{"formula": "Pb2FeMoO6", "sg": "Fm-3m", "xc": "ML-r2SCAN meta-GGA", "max. atomic moment [μ_B]": 3.88}
{"formula": "rhombohedral GdLuRh2F12", "sg": "R-3m", "case": "300 K", "xc": "ML-r2SCAN meta-GGA", "median heat-carrier speed [km s⁻¹]": 2.31}
{"formula": "SnS (100) [Pnma] with a BaNb2O6 (021) [C222_1] overlayer", "xc": "ML-r2SCAN+rVV10 with HSE06 band edges", "CBO (film relative to the substrate) [eV]": -0.25}
{"formula": "Rb2KNbTe4", "sg": "I-42m", "xc": "ML-r2SCAN+rVV10", "predicted minimum vertical band gap in the presence of SOC [eV]": 1.11}
{"formula": "monoclinic Sr3Ca4Al2", "sg": "C2/m", "xc": "ML-r2SCAN meta-GGA", "elastic stiffness C11 [GPa]": 31}
{"formula": "orthorhombic PaSn2Cu4Si4", "sg": "Immm", "xc": "ML-r2SCAN meta-GGA", "imaginary part of the interband dielectric function at 1.5 eV": 37.6}
{"formula": "orthorhombic Ti7Zn2Ni10Mo", "sg": "Cmm2", "xc": "ML-r2SCAN meta-GGA", "Debye characteristic temperature [K]": 383}
{"formula": "tetragonal NiPt12Zn3", "sg": "P4/mmm", "xc": "ML-r2SCAN meta-GGA", "ε_2 at 633 nm": 24.6}
{"formula": "rhombohedral Pb(CO3)2", "sg": "R-3", "xc": "ML-r2SCAN+U+rVV10", "m_h (∥ ab) [m_0]": 3.9}
{"formula": "triclinic NbSbO4", "sg": "P-1", "xc": "ML-r2SCAN shifted to the HSE06 gap", "Abbe number (ν_d)": 18.6}
{"formula": "cubic Nb3Ga", "sg": "Pm-3n", "xc": "ML-r2SCAN meta-GGA", "mean imaginary part of the interband dielectric function from 800 to 2500 nm": 46.1}
{"formula": "tetragonal Ag2CdGeTe4", "sg": "I-42m", "case": "300 K", "xc": "ML-r2SCAN+rVV10", "lattice component of thermal conductivity (κ_l) [W m-1 K-1]": 0.77}